- LiFeNb$_2$O$_4$F (P1), temperature: 300: ML-r²SCAN average lattice thermal conductivity κ$_L$ at 300 K without isotope scattering (Boltzmann transport equation, r2SCAN) 7.0 W/mK
- Y$_7$ScBi$_4$S$_{18}$ (Pbca), temperature: 300: ML-r2SCAN+rVV10 average lattice thermal conductivity κ$_L$ at 300 K without isotope scattering (Boltzmann transport equation, r2SCAN) 1.21 W/mK
- Ag2AuSbS4 (Pmn21), temperature: 300: ML-r²SCAN average lattice thermal conductivity κ$_L$ at 300 K without isotope scattering (Boltzmann transport equation, r2SCAN) 0.41 W/mK
- Sr$_5$P$_8$ (C2/m), at T = 300 K: ML-r2SCAN+rVV10 isotopically pure lattice thermal conductivity 3.02 W/mK
- Al4SnSiSb4 (P3m1, trigonal): ML-r²SCAN average lattice thermal conductivity κ$_L$ at 300 K without isotope scattering (Boltzmann transport equation, r2SCAN) 42 W/mK
- rubidium tetrathiomolybdate (Rb$_2$MoS$_4$) (Pnma), at T = 300 K: ML-r2SCAN+rVV10 isotopically pure lattice thermal conductivity 0.47 W/mK
- TiTl$_4$In$_{15}$CoS$_{24}$ (P2$_1$): ML-r2SCAN+rVV10 average lattice thermal conductivity κ$_L$ at 300 K without isotope scattering (Boltzmann transport equation, r2SCAN) 0.47 W/mK
- Co$_7$O$_2$(PO$_6$)(PO$_4$) (Imma), at T = 300 K: ML-r2SCAN+U isotopically pure lattice thermal conductivity 6.2 W/mK
- RbPdIO$_6$ (P312), at T = 300 K: ML-r²SCAN isotopically pure lattice thermal conductivity 6.9 W/mK
- Bi$_2$TeSe$_2$ (Immm): ML-r²SCAN average lattice thermal conductivity κ$_L$ at 300 K without isotope scattering (Boltzmann transport equation, r2SCAN) 1.30 W/mK
- Cu$_2$InAlO$_4$ (P-3m1): ML-r²SCAN average lattice thermal conductivity κ$_L$ at 300 K without isotope scattering (Boltzmann transport equation, r2SCAN) 16.2 W/mK
- Zr3Ti3Zn6SnO19 (P4122): ML-r²SCAN average lattice thermal conductivity κ$_L$ at 300 K without isotope scattering (Boltzmann transport equation, r2SCAN) 2.73 W/mK
- Li$_2$HgSiSe$_4$ (I-42m): ML-r²SCAN average lattice thermal conductivity κ$_L$ at 300 K without isotope scattering (Boltzmann transport equation, r2SCAN) 1.82 W/mK
- Na$_3$Cd$_2$SbPd$_2$O$_8$ (P-1), at T = 300 K: ML-r²SCAN isotopically pure lattice thermal conductivity 4.7 W/mK
- Ti2KCs5O7 (P6_3/mcm, No. 193), temperature: 300: ML-r²SCAN average lattice thermal conductivity κ$_L$ at 300 K without isotope scattering (Boltzmann transport equation, r2SCAN) 0.69 W/mK
- Ga$_8$SiSn$_3$Se$_4$ (I-42d): ML-r²SCAN average lattice thermal conductivity κ$_L$ at 300 K without isotope scattering (Boltzmann transport equation, r2SCAN) 5.7 W/mK
- LiMg$_2$GaS$_4$ (P2$_1$/c), temperature: 300: ML-r2SCAN+rVV10 average lattice thermal conductivity κ$_L$ at 300 K without isotope scattering (Boltzmann transport equation, r2SCAN) 6.6 W/mK
- Sc$_2$Fe$_3$S$_9$ (I4$_1$/acd), temperature: 300: ML-r²SCAN average lattice thermal conductivity κ$_L$ at 300 K without isotope scattering (Boltzmann transport equation, r2SCAN) 2.56 W/mK
- AgMnAlCl$_6$ (P-31c), at T = 300 K: ML-r²SCAN isotopically pure lattice thermal conductivity 0.89 W/mK
- La$_7$Tl$_7$Zn$_2$SeS$_{15}$ (P-1), at T = 300 K: ML-r2SCAN+rVV10 isotopically pure lattice thermal conductivity 0.56 W/mK
- KSrBe$_2$(BO$_3$)$_2$F (P-31c), at T = 300 K: ML-r²SCAN isotopically pure lattice thermal conductivity 3.14 W/mK
- yttrium oxysulfate (Y$_2$O$_2$(SO$_4$)) (I-42m), at T = 300 K: ML-r²SCAN isotopically pure lattice thermal conductivity 4.5 W/mK
- NbVO4 (P21/c), at 300 K: ML-r²SCAN isotopically pure lattice thermal conductivity 9.0 W/mK
- Sr$_2$Bi$_2$Te$_5$ (P-3m1): ML-r2SCAN+rVV10 average lattice thermal conductivity κ$_L$ at 300 K without isotope scattering (Boltzmann transport equation, r2SCAN) 1.71 W/mK
- Zn$_2$CrO$_4$(TeO$_3$) (P2$_1$), at T = 300 K: ML-r²SCAN isotopically pure lattice thermal conductivity 1.51 W/mK
- ZnCd$_3$P$_8$ (I4/mmm): ML-r²SCAN average lattice thermal conductivity κ$_L$ at 300 K without isotope scattering (Boltzmann transport equation, r2SCAN) 2.13 W/mK
- Ba$_{14}$Cd$_9$SiAs$_{18}$ (P-1), at T = 300 K: ML-r2SCAN+rVV10 isotopically pure lattice thermal conductivity 0.92 W/mK
- LaPIrO$_6$ (P-31c), at T = 300 K: ML-r2SCAN+U isotopically pure lattice thermal conductivity 5.1 W/mK
- Sb3CoO7 (P21), at 300 K: ML-r2SCAN+U isotopically pure lattice thermal conductivity 3.6 W/mK
- CsRu(SO$_4$)$_2$ (P-3), at T = 300 K: ML-r2SCAN+U isotopically pure lattice thermal conductivity 1.79 W/mK
- ZrMgO$_4$ (P2/c), at T = 300 K: ML-r2SCAN+U isotopically pure lattice thermal conductivity 9.1 W/mK
- hafnium triselenide (HfSe$_3$) (P2$_1$/m), at T = 300 K: ML-r2SCAN+rVV10 isotopically pure lattice thermal conductivity 4.5 W/mK